Estimated by a model fitted to DFT

Within ML-r2SCAN+rVV10, Cd(0001) [P63/mmc]/V2O5(001) [P21/m] (remark: this method failed a lab check: work of separation) is found to have a work of separation of 0.86 J m⁻².

Within ML-r2SCAN+rVV10, Hf(0001) deposited on YB-terminated aluminium diboride-type YB2(11−21) (remark: this method has passed no lab check, and failed one on pairs that react) is found to have a work of separation of 3.67 J m⁻².

Within ML-r2SCAN+rVV10, TiRe(100) [Pm-3m]/LaSe(100) [Fm-3m] is found to have a work of separation of 2.47 J m⁻².

Within ML-r2SCAN+rVV10, Ga2AsP(001) [P-4m2] [zincblende (100)]/GaP(110) [F-43m] is found to have a work of separation of 1.19 J m⁻².

Co(0001) [P63/mmc]/BaO(100) [Fm-3m] was studied in ML-r2SCAN+rVV10 (remark: this method failed a lab check: work of separation), where its work of separation equals 0.8 J m⁻².

Within ML-r2SCAN+rVV10, I-42d CuInTe2(001) on Pa-3 MgSe2(100) is found to have a work of separation of 0.42 J m⁻².

Within ML-r2SCAN+rVV10, Fd-3m Si(110) on Pnma CaTiO3(100) is found to have a work of separation of 1.88 J m⁻².

P-6m2 WN(10-12) on I4/mmm In(101) was studied in ML-r2SCAN+rVV10, where its work of separation equals 2.85 J m⁻².

Within ML-r2SCAN+rVV10, Nb3Te4(10-10) [P63/m]/Y2C(10-14) [R-3m] is found to have a work of separation of 1.82 J m⁻².

Co(100) [Fm-3m]/TaB(010) [Cmcm] was studied in ML-r2SCAN+rVV10, where its work of separation equals 5.06 J m⁻².

NiSi(001) [Pnma]/Cr3Si(100) [Pm-3n] was studied in ML-r2SCAN+rVV10, where its work of separation equals 4.04 J m⁻².

SrZrO3(010) [Pnma]/CuAlTe2(001) [I-42d] was studied in ML-r2SCAN+rVV10, where its work of separation equals 0.68 J m⁻².

V2O5(001) [P21/m]/BeSe(111)A [F-43m] was studied in ML-r2SCAN+rVV10, where its work of separation equals 1.32 J m⁻².

InTe(110) [Fm-3m]/AcH2(110) [Fm-3m] was studied in ML-r2SCAN+rVV10, where its work of separation equals 1.73 J m⁻².

Pm-3m VRh3(100) on P63/mmc AlTi4N3(0001) was studied in ML-r2SCAN+rVV10, where its work of separation equals 5.89 J m⁻².

ZrS(001) [P4/nmm]/TiAl(101) [P4/mmm] was studied in ML-r2SCAN+rVV10, where its work of separation equals 1.72 J m⁻².